{"formula": "P21/m TiS3(001) on F-43m Li2AgSb(100)", "xc": "ML-r2SCAN+rVV10", "remark": "this method failed a lab check", "work of separation [J/m²]": 0.79}
{"formula": "Tl3AgNp2S6", "sg": "#12", "xc": "ML-r2SCAN+rVV10", "hole mass [m_e]": 1.65}
{"formula": "La2CdRuO6", "sg": "P21/c", "case": "La migration by the vacancy mechanism, charge: 3, path: the easiest", "xc": "ML-r2SCAN+U on a learned potential's paths", "migration barrier [eV]": 2.22}
{"formula": "AgTe(PO4)2", "sg": "#148", "xc": "ML-r²SCAN", "hole mass [m_e]": 7.4}
{"formula": "BaSrTiF6", "sg": "#7", "xc": "ML-r2SCAN+U and HSE06", "static dielectric constant": 9.7}
{"formula": "(1 1 1) InGe3N5 surface", "sg": "#29", "xc": "ML-r2SCAN+rVV10", "surface energy [J/m²]": 1.87}
{"formula": "Sr2Au2Bi", "sg": "#65", "xc": "ML-r²SCAN", "resistivity at 300 K [μΩ cm]": 32.6}
{"formula": "Co2Au", "sg": "P-3m1", "case": "(01-14) surface", "xc": "ML-r²SCAN", "surface energy [J/m²]": 1.40}
{"formula": "La3Pd2Zn4", "sg": "C2/m", "xc": "ML-r²SCAN", "bulk modulus [GPa]": 66}
{"formula": "Mg in Pt at 750 K", "xc": "ML-r²SCAN", "free energy of segregation to grain boundaries [eV]": 0.05}
{"formula": "glassy 45.5Ta2O5·19.8Bi2O3·34.7TeO2", "xc": "ML-r2SCAN+rVV10", "remark": "a learned potential made the glass", "formation energy [eV/atom]": -2.35}
{"formula": "(1 0 -1) Y6Pt2S surface", "sg": "#14", "xc": "ML-r2SCAN+rVV10", "work function [eV]": 3.13}